Approximate values from a learned model

[ML-r2SCAN] Zn₄MnTe₅ (Cm, No. 8), Zn_Mn + Mn_Zn antisite pair, charge: 0: swap energy ΔE_swap for two nearby atoms = -0.01 eV